These calculated values have been blurred a little, so none is exact

approximate HSE06 run on 4H-SiC, P replacing a C atom beside Cl replacing a C atom (remark: at or just beyond a band edge in HSE06) finished: depth of the -1/-2 level below the CBM = 0.14 eV
approximate HSE06 run on diamond (C), Mg-on-C substitution next to a vacant C site (remark: Mg_C–v_C(-3) may not be converged) finished: transition level below conduction band (-2/-3) = 1.15 eV
approximate HSE06 run on monoclinic HfO2, nearest-neighbour configuration of Sc occupying one Hf site and the In-on-Hf substitution finished: 0/-1 transition level relative to the CBM (downward) = 4.74 eV
approximate HSE06 run on β-Si3N4 (P63/m), complex of substitutional C on the Si sublattice and a vacancy on the N site (remark: C_Si–v_N can rearrange into a lower defect) finished: depth of the 0/-1 level below the CBM = 2.03 eV